# Approximate values from a learned model for real and hypothetical materials

| Formula | Functional | Remark | Schottky barrier Φn [eV] |
|---|---|---|---|
| monolayer PdSe2 on VN(100) | ML-r²SCAN+rVV10 with HSE06 band edges | this method failed a lab check | 0.55 |
| 1L h-BN in contact with rhenium(10-10) | ML-r²SCAN+rVV10 with HSE06 band edges | this method failed a lab check | 2.43 |
| monolayer SnS2 on TaSe2 | ML-r²SCAN+rVV10 with HSE06 band edges | this method failed a lab check | 0.65 |
| 1L WSi₂N₄ in contact with Td-MoTe₂ | ML-r²SCAN+rVV10 with HSE06 band edges | this method failed a lab check | 1.68 |
| 1L MoSi₂N₄ in contact with iridium ditelluride | ML-r²SCAN+rVV10 with HSE06 band edges | this method failed a lab check | 1.37 |
| 1L molybdenum diselenide in contact with silver(111) | ML-r²SCAN+rVV10 with HSE06 band edges | this method failed a lab check | 0.46 |
| 1L titanium trisulfide in contact with cobalt(0001) | ML-r²SCAN+rVV10 with HSE06 band edges | this method failed a lab check | 0.12 |
| 1L molybdenum diselenide in contact with titanium diselenide | ML-r²SCAN+rVV10 with HSE06 band edges | this method failed a lab check | 1.54 |
| 1L indium monoselenide in contact with purple plague (111) | ML-r²SCAN+rVV10 with HSE06 band edges | this method failed a lab check | 0.19 |
| 1L zirconium triselenide in contact with palladium(111) | ML-r²SCAN+rVV10 with HSE06 band edges | this method failed a lab check | 0.36 |
| monolayer BiOI on TaC(100) | ML-r²SCAN+rVV10 with HSE06 band edges | this method failed a lab check | -0.61 |
| monolayer h-BN on NbSe2 | ML-r²SCAN+rVV10 with HSE06 band edges | this method failed a lab check | 3.99 |
| monolayer Bi2Te3 on ZrSiS | ML-r²SCAN+rVV10 with HSE06 band edges | this method failed a lab check | -0.26 |
| monolayer antimonene on Ru(0001) | ML-r²SCAN+rVV10 with HSE06 band edges | this method failed a lab check | 0.90 |
| monolayer BiOBr on VSe2 | ML-r²SCAN+rVV10 with HSE06 band edges | this method failed a lab check | 0.34 |
| 1L platinum disulfide in contact with titanium(10-11) | ML-r²SCAN+rVV10 with HSE06 band edges | this method failed a lab check | 2.00 |